Learned estimates of DFT results for possibly hypothetical materials

With ML-DFT-r2SCAN, we obtain for SnGaGeO<sub>x</sub> glass (Sn:Ga:Ge = 66:27:7) (remark: a learned potential made the glass) an ε(0) of 13.6.
Calculations on TmZrGe<sub>4</sub> (Amm2, #38) with ML-DFT-r2SCAN yield a ρ(300 K) of 26.0 μΩ·cm.
Calculations on the interface of AlAs with Al<sub>0.125</sub>Ga<sub>0.875</sub>As<sub>0.8125</sub>P<sub>0.1875</sub> on GaAs(001) with ML-HSE06+SOC (remark: this method failed a lab check) yield a conduction band discontinuity ΔE<sub>c</sub> (positive if higher in Al<sub>0.125</sub>Ga<sub>0.875</sub>As<sub>0.8125</sub>P<sub>0.1875</sub>) of 0.09 eV.
With ML-r²SCAN+rVV10, we obtain for Ag<sub>2</sub>GeS<sub>3</sub>(010) [Cmc2<sub>1</sub>] covered by AuSn(10-10) [P6<sub>3</sub>/mmc] (remark: this method failed a lab check) an ideal work of separation of 0.82 J/m².
Calculations on Ba26YO26N (Fm-3m) (at 300 K) with ML-DFT-r2SCAN yield a κ<sub>lat</sub> without phonon-isotope scattering of 1.40 W/m·K.
With ML-DFT-r2SCAN, we obtain for Na2CN2 (C2/m) an α<sub>V</sub>/3 at 300 K of 25.7 ppm/K.
Calculations on La<sub>6</sub>Zn<sub>12</sub>CuPt<sub>7</sub> (R-3m, #166) with ML-DFT-r2SCAN yield a plasma frequency of 3.22 eV.
Calculations on crystalline NbTa on amorphous Al2O3 with ML-DFT-r2SCAN (remark: a learned potential made the glass) yield an unrelaxed interfacial separation energy per unit area of 3.24 J/m².
Calculations on CaY<sub>5</sub>Hf<sub>3</sub>Mg<sub>6</sub>Sc (Pmmm, #47) with ML-DFT-r2SCAN yield a ρ(300 K) of 88 μΩ·cm.
Calculations on Ge–Sb–Te glass (7 at.% Ge, 14 at.% Sb and 79 at.% Te) with ML-r²SCAN with HSE06's shift (remark: a learned potential made the glass; this method failed a lab check) yield an estimated Tauc-plot optical bandgap of 0.51 eV.
Calculations on SiO<sub>2</sub>/HfO<sub>2</sub> (amorphous, dipole layer: Nb oxide, cation dose: 3.6×10¹⁴/cm²) with ML-DFT-r2SCAN (remark: a learned potential made the glass; this method failed a lab check; the HfO2 is largely crystalline) yield a gate threshold voltage shift of -0.238 V.
With ML-r²SCAN+rVV10, we obtain for Ba<sub>3</sub>ZnUS<sub>6</sub> (R-3c, #167) an electron effective mass m* of 8.5 m₀.
Calculations on YVZn<sub>8</sub>Cu<sub>3</sub>Au<sub>12</sub> (Pmmn, #59) with ML-DFT-r2SCAN yield a formation enthalpy of -0.28 eV atom⁻¹.
With ML-r²SCAN+rVV10, we obtain for Sn–Ge–Sb–Se glass (5 at.% Sn, 15 at.% Ge, 22 at.% Sb and 58 at.% Se) (remark: a learned potential made the glass) a Young's modulus of 19.9 GPa.
Calculations on La/Sc site exchange in La<sub>2</sub>Sc<sub>2</sub>ZnRu<sub>3</sub> (Pmn2<sub>1</sub>, #31) (charge: 0) with ML-DFT-r2SCAN yield a ΔE for site exchange of a nearby atom pair of 0.24 eV.
With ML-DFT-r2SCAN, we obtain for the Zr<sub>3</sub>Ti<sub>2</sub>Te<sub>3</sub> (0001) surface (P6<sub>3</sub>/mcm, #193) a surface energy γ of 0.78 J/m².